# Learned estimates of DFT results for known or invented materials (not calculations)

With ML-r2SCAN+rVV10 with HSE06 band edges, we obtain for O on S's site in Cu2FeSiS4 [I-42m] (in the growth that favours it most) (remark: further charges may be stable) a formation energy at the VBM for charge state 0 of 1.16 eV. Calculations on Pd on the Mg site in MgSiP₂ [#33] (at the defect's most favorable μ limit) with ML-r2SCAN with HSE06 band edges (remark: further charges may be stable) yield a formation energy at the VBM for charge state 0 of 1.65 eV. With ML-r2SCAN with HSE06 band edges, we obtain for Sr on the Ag site in Ag₄Mn₃Y₆Fr₂S₁₅ [#15] (at the defect's most favorable μ limit) (remark: further charges may be stable) a formation energy at the VBM for charge state 0 of 2.67 eV. With ML-r2SCAN+rVV10 with HSE06 band edges, we obtain for the H interstitial in Bi₂Te₂S [#166] (at the defect's most favorable μ limit) (remark: further charges may be stable) a formation energy at the VBM for charge state 0 of 1.76 eV. Calculations on the H interstitial in β-ZnC₂O₄ (at the defect's most favorable μ limit) with ML-r2SCAN with HSE06 band edges (remark: further charges may be stable) yield a formation energy at the VBM for charge state 0 of 2.33 eV. Calculations on Br on Se's site in RbAs2Se3 [Pnma] (in the growth that favours it most) with ML-r2SCAN+rVV10 with HSE06 band edges (remark: further charges may be stable) yield a formation energy at the VBM for charge state 0 of 1.18 eV. Calculations on N on Ge's site in Be2GeSiP4 [I-4] (in the growth that favours it most) with ML-r2SCAN with HSE06 band edges (remark: further charges may be stable) yield a formation energy at the VBM for charge state 0 of 3.70 eV. With ML-r2SCAN with HSE06 band edges, we obtain for Zn on the Ga site in GaAgS₂ [#33] (at the defect's most favorable μ limit) (remark: further charges may be stable) a formation energy at the VBM for charge state 0 of 1.08 eV. With ML-r2SCAN+rVV10 with HSE06 band edges, we obtain for F on the Se site in WSe₂ [#194] (at the defect's most favorable μ limit) (remark: further charges may be stable) a formation energy at the VBM for charge state 0 of 1.99 eV. With ML-r2SCAN with HSE06 band edges, we obtain for a vacant Y site in YP₅O₁₄ [#15] (at the defect's most favorable μ limit) (remark: further charges may be stable) a formation energy at the VBM for charge state 0 of 6.58 eV. With ML-r2SCAN with HSE06 band edges, we obtain for a native As interstitial in Zn₂SrAs₂ [#62] (at the defect's most favorable μ limit) (remark: further charges may be stable) a formation energy at the VBM for charge state 0 of 2.50 eV. Calculations on a vacant Sn site in SnAg₂Te₂S [#36] (at the defect's most favorable μ limit) with ML-r2SCAN+rVV10 with HSE06 band edges (remark: further charges may be stable) yield a formation energy at the VBM for charge state 0 of 1.09 eV.